# Estimates from a network trained on simulations

We ran ML-r2SCAN+rVV10 on tetragonal NbPd$_3$(001) on a tetragonal BiOF(001) substrate (remark: this method failed a lab check) and found that its work of separation is 1.45 J/m².

We ran ML-r2SCAN+rVV10 on monoclinic Zn$_3$Mo$_2$O$_9$(001) on a X$_1$-La$_2$SiO$_5$(100) substrate (remark: this method failed a lab check) and found that its work of separation is 1.13 J/m².

We ran ML-r2SCAN+rVV10 on R-3c NdAlO3(0001) on P4/nmm PrOBr(001) (remark: this method failed a lab check) and found that its work of separation is 0.42 J/m².

When ε-GaSe(0001) on an orthorhombic Ag$_3$PSe$_4$(010) substrate, fit 2 is calculated with ML-r2SCAN+rVV10 (remark: this method failed a lab check), the work of separation is 0.23 J/m².

When hexagonal Ni$_3$N(0001) on a hexagonal MoTe$_2$(0001) substrate is calculated with ML-r2SCAN+rVV10 (remark: this method failed a lab check), the work of separation is 1.43 J/m².

When monoclinic SrSiO$_3$(10$\bar{1}$) on a trigonal CaMg$_2$Sb$_2$(0001) substrate is calculated with ML-r2SCAN+rVV10 (remark: this method failed a lab check), the work of separation is 0.71 J/m².

We ran ML-r2SCAN+rVV10 on orthorhombic PdSi(101) on a CaAgP(10$\bar{1}$0) [P6$_3$/mmc] substrate (remark: this method failed a lab check) and found that its work of separation is 1.49 J/m².

We ran ML-r2SCAN+rVV10 on hexagonal PrBr$_3$(10$\bar{1}$1) on a tetragonal CuGaTe$_2$(110) substrate (remark: this method failed a lab check) and found that its work of separation is 0.26 J/m².